Machine-learning estimates, not calculations

[surrogate r²SCAN+rVV10] HfO2(001) [Pbca] with an YNi2(100) overlayer (remark: this method failed a lab check: work of separation): work of separation = 2.4 J m⁻²
[surrogate r²SCAN+rVV10] YPO4(100) (zircon type) with a Ga(010) overlayer (remark: this method failed a lab check: a work of adhesion's change between two substrates): work of separation = 0.4 J m⁻²
[surrogate r²SCAN+rVV10] Zr(10-11) with a PtSn2(110) overlayer: work of separation = 2.8 J m⁻²
[surrogate r²SCAN+rVV10] RbHoO2(10-14) with a Mo5Si3(110) overlayer (remark: this method failed a lab check: work of separation): work of separation = 1.3 J m⁻²
[surrogate r²SCAN+rVV10] ZnWO4(110) with a Pd(100) overlayer (remark: this method failed a lab check: work of separation): work of separation = 1.4 J m⁻²
[surrogate r²SCAN+rVV10] Ag2BaS2(0001) with a LaCd(111) overlayer (remark: this method failed a lab check: work of separation): work of separation = 2.2 J m⁻²
[surrogate r²SCAN+rVV10] MgAl2O4(100) with a cubic PbTiO3(100) overlayer: work of separation = 2.2 J m⁻²
[surrogate r²SCAN+rVV10] PdTe2(0001) with a NdGa2(0001) overlayer: work of separation = 2.6 J m⁻²
[surrogate r²SCAN+rVV10] Zr5Te6(10-11) with a W2C(010) overlayer: work of separation = 2.6 J m⁻²
[surrogate r²SCAN+rVV10] I4/mmm Bi2O2Se(101) on R-3c FeBO3(10-14): work of separation = 0.6 J m⁻²
[surrogate r²SCAN+rVV10] TlInS2(0001) with a PtF4(110) overlayer: work of separation = 1.4 J m⁻²
[surrogate r²SCAN+rVV10] MgTe2(100) with a K3Sb(0001) overlayer: work of separation = 0.7 J m⁻²
[surrogate r²SCAN+rVV10] NaBiO3(0001) with an YOF(0001) overlayer: work of separation = 0.3 J m⁻²
[surrogate r²SCAN+rVV10] F-43m AlAs(110) on I-42d CuInS2(101): work of separation = 1 J m⁻²
[surrogate r²SCAN+rVV10] cubic CdS(100) with a CuAu3(110) overlayer (remark: this method failed a lab check: work of separation): work of separation = 1.4 J m⁻²
[surrogate r²SCAN+rVV10] B13C2(0001) with a SrPd5(0001) overlayer: work of separation = 4.2 J m⁻²